# Machine-learning estimates for possibly hypothetical materials

Formula & Space group & System & Method & Remark & ΔH$_{f}$ (E$_{F}$ = E$_{VBM}$ + E$_{g}$/2) [eV] \\
\hline
triclinic ordered BeSi$_{0.75}$Ge$_{0.25}$Ag$_{2}$Se$_{4}$ & P1 & Ge vacancy (V$_\text{Ge}$), at the chemical potential limit most favorable to the defect & ML-r2SCAN with HSE06 band edges & further charges may be stable & 1.81 \\